These calculated values have been blurred a little, so none is exact

Calculations on La on Hf's site next to Zr on Hf's site in monoclinic HfO2 (space group P21/c) with approximate HSE06 hybrid DFT yield a charge-state transition level (+1/0) referenced to the VBM of -0.03 eV. With approximate r2SCAN meta-GGA, we obtain for Cl_{i} migration in tetragonal ZrO2 (q=-1) (remark: The r2SCAN search in the smaller supercell gave a path whose top lies 0.7 eV above this path's highest saddle in that same cell; With this defect the whole of the smaller supercell can distort from the tetragonal structure, and fall in r2SCAN by 1.8 eV; The lowest form's or the saddle's largest moves, in the smaller cell and then in HSE06, add up to over 0.8 Å, so HSE06's value is less sure) a migration barrier in the (0 0 1) plane of 1.3 eV. Calculations on the complex formed by a Si atom occupying a Ga lattice site and a N atom occupying an O lattice site in β-Ga2O3 with approximate HSE06 hybrid DFT yield a complex binding energy (neutral defects, > 0 is attractive) of 2.07 eV. Calculations on the complex formed by a Hf vacancy defect and a P atom occupying a Si lattice site in HfSiO4 (space group No. 141) with approximate HSE06 hybrid DFT (remark: P_Si–v_Hf(-5) may not be converged; P_Si–v_Hf can rearrange into a lower defect) yield a charge-state transition level (-3/-5) referenced to the VBM of 6.33 eV. Calculations on the complex formed by an interstitial H atom and a Mg atom occupying a Ti lattice site in anatase (TiO2) with approximate HSE06 hybrid DFT yield a complex binding energy (neutral defects, > 0 is attractive) of 2.98 eV. Calculations on the complex formed by an interstitial O atom and C on the Si site in 4H-SiC (space group No. 186) with approximate HSE06 hybrid DFT (remark: C_Si–O_i can rearrange into a lower defect; at or just beyond a band edge in HSE06) yield a charge-state transition level (0/-2) referenced to the VBM of 2.96 eV. Calculations on the complex formed by a La atom occupying an Al lattice site and a C atom occupying an Al lattice site in alpha-Al2O3 with approximate HSE06 hybrid DFT yield a charge-state transition level (+2/+1) referenced to the VBM of 1.02 eV. Calculations on the complex formed by a Li atom occupying a Ga lattice site and a Li atom occupying a Ga lattice site in wurtzite GaN (space group No. 186) with approximate HSE06 hybrid DFT yield a complex binding energy (Li_{Ga}[-2] + Li_{Ga}[-1] → (Li_{Ga}-Li_{Ga})[-3], > 0 is attractive) of -0.5 eV. With approximate HSE06 hybrid DFT, we obtain for the complex formed by an O atom occupying a N lattice site and a C atom occupying a N lattice site in h-BN (space group No. 194) a complex binding energy (neutral defects, > 0 is attractive) of 3.63 eV. With approximate HSE06 hybrid DFT, we obtain for the complex formed by a Li atom occupying a Zn lattice site and a Li atom occupying a Zn lattice site in InGaZnO4 (space group No. 10) (alloy with ordered site occupancy) (remark: the host may rearrange around Li_Zn–Li_Zn(+1); a lower state of Li_Zn–Li_Zn(+1) may be missing; the host may rearrange around Li_Zn–Li_Zn(0)) a charge-state transition level (+1/0) referenced to the VBM of 0.48 eV. Calculations on the complex formed by a substitutional Sn impurity and a substitutional In impurity in c-Si with approximate HSE06 hybrid DFT yield a charge-state transition level (0/-1) referenced to the VBM of 0.19 eV. With approximate HSE06 hybrid DFT, we obtain for Ge on In's site next to Zr on In's site in bixbyite In2O3 (space group Ia-3) a complex binding energy (neutral defects, > 0 is attractive) of 0.02 eV.